Calculated results with some random noise added

Q: What does approximate HSE06 give for B at a C site beside an Al_Si substitution in 4H-SiC in P63mc?
A: The complex binding energy, Al_Si(0) + B_C(+1) + 3 h⁺ → Al_Si–B_C(+4) is 1.25 eV.